Surrogate-model predictions

Q: What does ML-r²SCAN+rVV10 give for a W(110) coating on CaMoO4(001) (remark: this method failed a lab check: a work of adhesion's change between two substrates)?
A: The work of separation is 1.63 J/m².

Task: estimate the ML-r²SCAN+rVV10 result for Fe2B(211) [I4/mcm]/TiAl(110) [P4/mmm].
Answer: work of separation 4.09 J/m²